Predictions of a model fitted to DFT (not calculations)

amorphous B54Si30Zr9Al7 oxynitride with 18% N; ML-DFT-r2SCAN (remark: a learned potential made the glass); static dielectric constant 5.27
a-Ta0.69Zr0.25La0.06O2.31; ML-DFT-r2SCAN (remark: a learned potential made the glass); static dielectric constant 20.2
amorphous W0.5Pb0.37Bi0.13O2.065; ML-DFT-r2SCAN (remark: a learned potential made the glass); static dielectric constant 18.0
amorphous Sr70Cu21Hf9 oxide; ML-DFT-r2SCAN (remark: a learned potential made the glass); static dielectric constant 14.1
amorphous La0.51Si0.41W0.08O1.825; ML-DFT-r2SCAN (remark: a learned potential made the glass); static dielectric constant 14.7
amorphous Te70Mo30 oxynitride with 37% N; ML-DFT-r2SCAN (remark: a learned potential made the glass); static dielectric constant 21.8
amorphous Co5H12Si83 (mass density 2.346 g cm⁻³); ML-DFT-r2SCAN (remark: a learned potential made the glass); static dielectric constant 16.9
amorphous Nb0.92P0.08OxNy (N/(N+O) = 0.18); ML-DFT-r2SCAN (remark: a learned potential made the glass); static dielectric constant 24.8
amorphous Te0.25S0.75; ML-DFT-r2SCAN (remark: a learned potential made the glass); static dielectric constant 11.0
amorphous Co83Si13Al4 oxide; ML-DFT-r2SCAN (remark: a learned potential made the glass); static dielectric constant 11.6
amorphous Ta0.45Bi0.37Al0.1Nb0.08O2.03; ML-DFT-r2SCAN (remark: a learned potential made the glass); static dielectric constant 22.0
amorphous Pb46Ba36Sb18 oxide; ML-DFT-r2SCAN (remark: a learned potential made the glass); static dielectric constant 14.6
amorphous Al86Sr14 oxide; ML-DFT-r2SCAN (remark: a learned potential made the glass); static dielectric constant 9.0
amorphous B0.71Zn0.17Al0.12O1.415; ML-DFT-r2SCAN (remark: a learned potential made the glass); static dielectric constant 5.38
amorphous Si0.54Ge0.22La0.17Al0.07OxNy (N/(N+O) = 0.5); ML-DFT-r2SCAN (remark: a learned potential made the glass); static dielectric constant 11.3
amorphous Al0.52Hf0.31Mg0.17O1.57; ML-DFT-r2SCAN (remark: a learned potential made the glass); static dielectric constant 12.3